These calculated values have been blurred a little, so none is exact.

The approximate r2SCAN+rVV10 with HSE06 band edges prediction for the hole barrier from the lower sheet into the upper of a SrFI/HfS₂ van der Waals heterostructure (remark: this method failed a lab check: barrier for holes) is about 0.5 eV.
For Hf on In's site next to a vacancy of In in InGaZnO4 (P2/m, an ordered alloy) (remark: Hf_In–v_In can rearrange into a lower defect), the metastable transition level above valence band (0/-1) expected from approximate DFT-r2SCAN is 0.2 eV.
Based on approximate r2SCAN+rVV10, the work of separation for cubic YbIn (110)/cubic C (110) (remark: this method failed a lab check: work of separation) is estimated at 2.9 J/m².
The approximate DFT-HSE06 prediction for the segregation energy (from the interior of GaN) of Ga- or In-site Sn at the In₀.₂₅Ga₀.₇₅N-on-GaN(0001) interface (2.85×10¹⁴ per cm²) is -0.3 eV.
With exchange and correlation described by approximate HSE06+SOC (Ansatz), the shift of the electron barrier for the antimony dopant replacing silicon at site 1 of atomic plane 3 (coordinated by 4 Si) at the interface between silicon and amorphous Ni₀.₅₀Si₀.₅₀, sample 3 is -0.9 eV.
Based on approximate r2SCAN with HSE06 band edges, the hole barrier for the WIr₃/ZnO (101̄0) interface (remark: this method failed its lab check) is estimated at 2.63 eV.
The approximate DFT-r2SCAN functional places the upper bound on the migration barrier (within the (1 0 0) plane) for diffusion of the S(O)-Vac(O) complex in alumina (C2/m, no. 12, θ-phase, +2 charge state) at 3.2 eV.
Method: approximate HSE06+SOC; property: shift of the electron barrier; structure: the Si/amorphous Ti₀.₅₀Si₀.₅₀ interface (sample 7) with Al in place of Si at site 3 of layer 2 (neighboring atoms: 1 Ti and 4 Si); value: about 0.32 eV.
When diffusion of the W(Mo)-Vac(Mo) complex in molybdenum (Im3̄m, no. 229, bcc) is treated with approximate DFT-r2SCAN, the activation energy of diffusion is about 5.0 eV.
The approximate DFT-HSE06 result for the binding energy (positive if they attract) (C_O(-2) + K_i(+1) → C_O–K_i(-1)) of the potassium–carbon complex (Kᵢ–C(O)) in alpha-quartz silica is 3.4 eV.
Approximate DFT-r2SCAN puts the migration barrier (in all three dimensions) for diffusion of the Al(Zn)-Vac(Zn) complex in zinc selenide (F4̄3m, no. 216, zinc-blende, -1 charge state) at about 1.3 eV.
The vacancy formation energy obtained with approximate DFT-r2SCAN for diffusion of the Ru(Cu)-Vac(Cu) complex in copper (Fm3̄m, no. 225, fcc) is about 1.17 eV.
What does approximate DFT-HSE06 give for the shift of the band offsets (InAs less GaSb) of Bi substituting for Sb at the InAs/GaSb(001) heterointerface (1.33×10¹⁴ per cm²)? about -0.02 eV.
In this work, the unrelaxed work of separation for 1L-GeSe supported on 1T-TaS₂ at the approximate r2SCAN+rVV10 level is 0.56 J/m².
For the migration barrier (along [0 0 1]) for interstitial tantalum diffusion in zirconium silicate (I4₁/amd, no. 141, zircon-type, +2 charge state, unpaired electrons: 1), the approximate DFT-r2SCAN value is 0.18 eV.
In approximate DFT-HSE06, the binding energy (positive if they attract) (between neutral defects) associated with the molybdenum–carbon complex (Mo(In)–C(O)) in bixbyite indium oxide (Ia3̄, no. 206) (remark: a level of C_O–Mo_In may be missing) is about 1.91 eV.
